Machine-learning estimates, not calculations

HfO2 (Pca21), vacancy of Hf next to interstitial Be / surrogate HSE06 (remark: shallow levels aren't counted) / ε(+2/+1) − E_V: 1.1 eV